Crystal  Space group  Theory  Elastic shear modulus [GPa]
WRu₄Al₃  I4/mmm  ML-r2SCAN  132
Cs₂Bi₂Sb₂As  P1̄  ML-r2SCAN  4.7
ScPt₂In₂  Pmmn  ML-r²SCAN+rVV10  38
Ga₁₄InSn  P6̄m2  ML-r2SCAN  9
Sn₂Ta₂O₇  Pmm2  ML-r²SCAN+rVV10  59
Mg₅Al₁₂Ge₅B₂C₆  P1̄  ML-r2SCAN  76
K14Ba7Cd7AgAs14P15  P-1  ML-r²SCAN+rVV10  16
Sc₈Sb₄P₅Se₉  Cm  ML-r2SCAN  30
Hf4Sc4Mn3N  Pmn21  ML-r2SCAN  58
MgZn3S4  R3m  ML-r²SCAN+rVV10  30
BaCu₂In₂  I4/mmm  ML-r2SCAN  19
Sr₂ScGeTe₃As  I4̄2m  ML-r²SCAN+rVV10  25